A fitted model's guesses for possibly hypothetical materials (not first-principles results):

tantalum nickel germanide TaNi₅Ge [No. 123]; ML-DFT (r2SCAN); elastic constant C13 171 GPa